Learned estimates of DFT results for real and hypothetical materials (not simulated directly).

When cubic PbSe (100)/monoclinic PrNbO₄ (110) is calculated with ML-r2SCAN+rVV10 (remark: this method failed a lab check), the work of separation is 0.64 J/m². When CaGe(SO4)3 (space group R3c) is calculated with ML-r²SCAN, the mean electron mass is 0.58 electron masses. We ran ML-r2SCAN+rVV10 on C₁₄H₁₂BrNO₄ (space group C2) and found that its energy of formation is -0.22 eV per atom. When the interface of Ge₀.₉₃₇₅Si₀.₀₆₂₅ with Ge, strained to CdS (001) is calculated with ML-HSE06 + spin-orbit coupling (remark: this method failed a lab check), the hole barrier from the first layer into the second is -0.03 eV. We ran ML-r²SCAN on amorphous Al81Ti19 oxide (remark: a learned potential made the glass) and found that its static dielectric constant is 11.3. When Co₅₂B₄₈ glass (at.%) is calculated with ML-r²SCAN (remark: a learned potential made the glass; the modulus is about 15% above a fully relaxed glass's), the Young's modulus is 231 GPa. When NbMn₂Te₄S₂ (space group P3̄m1) is calculated with ML-r2SCAN+rVV10, quasi-harmonic to first order, the mean linear thermal expansion at 300 K by r2SCAN is 17.2 10⁻⁶/K. We ran ML-r²SCAN on the (111) surface of Ba3GeO5 (space group P4/ncc) and found that its surface energy is 0.79 J/m². When EuGeCl₄ (space group C2) is calculated with ML-r2SCAN+rVV10, the hole mass is 42 m_e. When GaLu₃N (space group Pm3̄m) is calculated with ML-r²SCAN, the energy of formation is -1.13 eV per atom. We ran ML-r2SCAN+rVV10 on K2NaPaSe4 (space group P2/m) and found that its hole mass is 1.66 m_e. When MgFeGe3Ir4I (space group P-4m2) is calculated with ML-r²SCAN, the predicted band gap is 0.00 eV. We ran ML-r²SCAN on ZnPdMgBi (space group R3m) and found that its bulk modulus is 72 GPa. When Cl on Se's site in Y2Se3 (space group Fddd) is calculated with ML-HSE (remark: further charges may be stable), the transition level above valence band (+1/0) is 2.02 eV. When Si₀.₆₇Ba₀.₃₃O₀.₉₉₈N₀.₄₄₈ glass is calculated with ML-r2SCAN+rVV10 (remark: a learned potential made the glass), the density is 3.84 g/cm³. We ran ML-HSE on the (011) surface of MnGe2F6 (space group P21/c) (from the bulk band edges) and found that its ionization potential is 7.12 eV.